| crystal | symmetry | method | conduction spin splitting [meV] |
|---|---|---|---|
| K3ReAs4O10 | Pna21 | ML-r2SCAN + spin-orbit coupling | 2.4 |